Estimated by a model fitted to DFT

a film of Cr(110) on rhombohedral LaAlO3(10-14) was studied in estimated r2SCAN+rVV10 (remark: this method failed a lab check: work of separation), where its work of separation equals 1.9 J/m².

Within estimated r2SCAN+rVV10, a film of BaMoO3(110) on CdGeAs2(100) (remark: this method failed a lab check: work of separation) is found to have a work of separation of 0.8 J/m².

Within estimated r2SCAN+rVV10, P63/mmc Mg(10-10) on I4/mmm Sr2ZnN2(001) (remark: this method failed a lab check: work of separation) is found to have a work of separation of 0.9 J/m².

Within estimated r2SCAN+rVV10, I4/mmm Gd2BiO2(001) on Pm-3m YZn(100) is found to have a work of separation of 2.7 J/m².

a film of MoB(001) on Mo2N(001) was studied in estimated r2SCAN+rVV10, where its work of separation equals 4.5 J/m².

a film of Cu2ZnSiS4(010) on Cs2HgO2(001) was studied in estimated r2SCAN+rVV10, where its work of separation equals 0.2 J/m².

Within estimated r2SCAN+rVV10, a film of Bi(01-12) on LuNbO4(010) (remark: this method failed a lab check: work of separation) is found to have a work of separation of 0.3 J/m².

Within estimated r2SCAN+rVV10, a film of PaIr3(110) on YNiSb(110) (remark: this method failed a lab check: work of separation) is found to have a work of separation of 3.6 J/m².

a film of Cu2SnTe3(121) on Ta6S(001) was studied in estimated r2SCAN+rVV10, where its work of separation equals 3.3 J/m².

Within estimated r2SCAN+rVV10, a film of Cr(111) on tetragonal ZrO2(101) (remark: this method failed a lab check: work of separation) is found to have a work of separation of 1.7 J/m².

Within estimated r2SCAN+rVV10, Pm-3m ZrIr3(111) on Pm-3m BaMoO3(100) is found to have a work of separation of 2.6 J/m².

a film of SrTl(110) on In(110) was studied in estimated r2SCAN+rVV10, where its work of separation equals 1.3 J/m².

a film of Ga4GeO8(20-1) on SnSe(010) [Cmcm] was studied in estimated r2SCAN+rVV10, where its work of separation equals 0.4 J/m².

I-42m Cu2HgSiTe4(001) on F-43m ZnTe(100) was studied in estimated r2SCAN+rVV10, where its work of separation equals 0.8 J/m².

Within estimated r2SCAN+rVV10, a film of AgGaTe2(110) on LuNiSb(110) is found to have a work of separation of 1.8 J/m².

Within estimated r2SCAN+rVV10, a film of PdCoO2(01-15) on Ti3Se4(10-10) is found to have a work of separation of 2.3 J/m².

Within estimated r2SCAN+rVV10, a film of FeB(110) on ThP(100) is found to have a work of separation of 2.1 J/m².

Within estimated r2SCAN+rVV10, a film of AuZn(110) on LiPd(10-11) is found to have a work of separation of 2.3 J/m².

a film of TiAl(001) on FeSi(100) was studied in estimated r2SCAN+rVV10 (remark: this method failed a lab check: work of separation), where its work of separation equals 5.1 J/m².

Fm-3m Al(111) on Fm-3m Co2FeSi(110) was studied in estimated r2SCAN+rVV10, where its work of separation equals 3.4 J/m².

a film of GaP(110) on LaSeF(10-10) was studied in estimated r2SCAN+rVV10, where its work of separation equals 0.6 J/m².

Within estimated r2SCAN+rVV10, a film of TiGe2(111) on NiS(11-20) is found to have a work of separation of 1.4 J/m².

a film of TiSi2(001) [Fddd] on PbI2(0001) was studied in estimated r2SCAN+rVV10 (remark: this method failed a lab check: work of separation), where its work of separation equals 0.6 J/m².

Within estimated r2SCAN+rVV10, a film of InS(010) on ZnAl2O4(110) is found to have a work of separation of 1.1 J/m².